Crystal	Space group	System	Functional	Remark	Result
alfredopetrovite (Al2(SeO3)3·6H2O)	-	-	ML-r²SCAN+rVV10	-	effective mass of electrons 5 m0
DyO6Tm3	No. 146	-	ML-r²SCAN	-	ion-clamped dielectric constant 3.9
amorphous Mg0.69Y0.31O1.15	-	-	ML-r²SCAN	a learned potential made the glass	estimated Eg (with band tails) 3.6 eV
Ge(110)/RuO2(100) stack	-	-	ML-r²SCAN+rVV10	this method failed a lab check	interface separation energy 2.1 J/m^2
ScNi2(110)/tetragonal ZrO2(100) stack	-	-	ML-r²SCAN+rVV10	this method failed a lab check	interface separation energy 2.4 J/m^2
N4Sr	No. 139	-	ML-r²SCAN	-	ΔHf -0.3 eV atom⁻¹
amorphous Sc0.9Y0.1O1.5 on GaN	-	-	ML-r²SCAN with hybrid band edges	a learned potential made the glass; this method failed a lab check	CBO (Sc0.9Y0.1O1.5 relative to GaN) 1.7 eV
HfZn2 in contact with Ge(001)	-	-	ML-r²SCAN	-	interface energy per unit area 0.5 J/m^2
YCuBr4	C2/m	(111) surface	ML-r²SCAN+D4	-	E_vac − E_VBM 5.7 eV
B2H4Li2O8	No. 14	-	ML-HSE06	-	estimated E_gap 6.2 eV
AcFO4Se	No. 15	-	ML-r²SCAN	-	ion-clamped dielectric constant 2.7
CrF4Na	No. 14	-	ML-r²SCAN+U	without LO-TO splitting	highest Γ-point phonon frequency 635 cm-1